| Compound | Functional | Remark | Schottky barrier to the conduction band [eV] |
|---|---|---|---|
| CsPbCl<sub>3</sub> (110) (Pm-3m) contacted by Mg (0001) (P6<sub>3</sub>/mmc), fit 3 | ML-r2SCAN+rVV10 with HSE06 band edges | this method failed a lab check | 0.16 |
| Ge<sub>2</sub>Sb<sub>2</sub>Te<sub>5</sub> (0001) (P-3m1) contacted by NbN (10-10) (P-6m2) | ML-r2SCAN+rVV10 with HSE06 band edges | this method failed a lab check | 0.55 |
| SrCuAs (10-10) (P6<sub>3</sub>/mmc) contacted by CuS<sub>2</sub> (100) (Pa-3) | ML-r2SCAN+rVV10 with HSE06 band edges | this method failed a lab check | 0.80 |
| LiO (10-10) (P6<sub>3</sub>/mmc) contacted by ScPt<sub>3</sub> (100) (Pm-3m), fit 3 | ML-r2SCAN+rVV10 with HSE06 band edges | this method failed a lab check | 1.76 |